Crystal; Symmetry; Case; Functional; Remark; Result
Pca21 CoAsS(010) on P3121 Te(10-10); -; -; ML-r2SCAN+rVV10; this method failed a lab check; work of separation 0.53 J/m²
trigonal Ti2Ga2C3O (0001) surface; P-3m1, No. 164; -; ML-r2SCAN meta-GGA; -; surface energy 0.27 J/m2
tetragonal copper indium diselenide; I-42m, No. 121; vacant In site, in the growth limit that most favours this defect; ML-r2SCAN+rVV10 with HSE06 band edges; further charges may be stable; formation energy with Fermi level in mid gap 1.92 eV
triclinic Y5Co2O12; P1, No. 1; -; ML-HSE06 hybrid DFT; -; estimated band gap 1.78 eV
trigonal CaU2CrTeBr4O9; P-31c, No. 163; -; ML-r2SCAN+rVV10; -; hole mass 8.1 m_e
single-layer MoSi2N4/TiTe2 interface; -; -; ML-r2SCAN+rVV10 with HSE06 band edges; this method failed a lab check; electron barrier 1.36 eV
non-crystalline (In2O3)0.639(SnO2)0.262(HfO2)0.098; -; -; ML-r2SCAN with HSE06's shift; "a learned potential made the glass; this method failed a lab check"; estimated Tauc gap 2.21 eV
rhombohedral CuZnP; R3m, No. 160; neutral vacant Cu site, Cu-rich conditions; ML-r2SCAN meta-GGA; -; formation energy -0.09 eV
PbS2O3; Pbca; Pb migration by the interstitial mechanism, charge: 2, path: the easiest; ML-r2SCAN on a learned potential's paths; -; migration barrier 0.45 eV
hexagonal SrY4Si3O13; P6_3, No. 173; -; ML-r2SCAN meta-GGA; -; mean lattice thermal conductivity with one isotope of each element at 300 K by the Boltzmann equation in r2SCAN 1.54 W/(m K)
Rh(001) deposited on rock salt-type BaO(110); -; -; ML-r2SCAN+rVV10; this method failed a lab check; work of separation 1.63 J/m²
trigonal Ba4TiMn2O9; P321, No. 150; -; ML-r2SCAN+U; -; hole mass 10.3 m_e
monoclinic ordered NaGeAs1.5P0.5; P2_1/c, No. 14; -; ML-HSE06 hybrid DFT; -; electronic permittivity 8.5
orthorhombic Ni2PdAs; Cmcm, No. 63; -; ML-r2SCAN meta-GGA; -; estimated band gap 0.00 eV
TbN(100) (Fm-3m) on top of ZnO(11-20) (P6_3mc); -; -; ML-r2SCAN+rVV10; this method failed a lab check; work of separation 1.43 J/m²
non-crystalline Zn40Te45Se15; -; -; ML-r2SCAN meta-GGA; a learned potential made the glass; static dielectric constant 16.5